Learned estimates of DFT results for real and hypothetical materials (not calculations):

With ML-r2SCAN, we obtain for Ho2IrBr in R-3m, no. 166 a shear modulus of elasticity of 24.7 GPa. Calculations on La6MgAl2 in I4/mmm with ML-r2SCAN yield a shear modulus of elasticity of 20.2 GPa. With ML-r2SCAN+rVV10, we obtain for Na2Ga2Te3S in C2, no. 5 a shear modulus of elasticity of 8.9 GPa. Calculations on Li3SbS4 in I-42m, no. 121 with ML-r2SCAN+rVV10 yield a shear modulus of elasticity of 14.0 GPa. With ML-r2SCAN, we obtain for Zr5CuIn3 in P-62m, no. 189 a shear modulus of elasticity of 54 GPa. With ML-r2SCAN+rVV10, we obtain for Sr3MgGeTe2 in P4/nmm a shear modulus of elasticity of 24.0 GPa. Calculations on LaCu2InO5 in P-1, no. 2 with ML-r2SCAN+U yield a shear modulus of elasticity of 53 GPa. With ML-r2SCAN+rVV10, we obtain for Ir3Nb in Fm-3m, no. 225 a shear modulus of elasticity of 205 GPa.